# Machine-learning estimates for materials that may not exist (not first-principles results)

| Crystal | Symmetry | Functional | Adsorption energy of S by BEEF-vdW [eV] |
|---|---|---|---|
| MgPt2Sc2Y (01-12) | P-3m1 | ML-BEEF-vdW, on RPBE's structures | -3.26 |